Machine-learning estimates, not calculations

Within ML-r2SCAN+rVV10, a Ti2GaC(0001)/GaS(0001) stack (remark: this method failed a lab check: work of separation) is found to have a work of separation of 1.93 J/m2.
Within ML-r2SCAN+rVV10, a SiTe2(01-11)/NdPt2(100) stack is found to have a work of separation of 2.18 J/m2.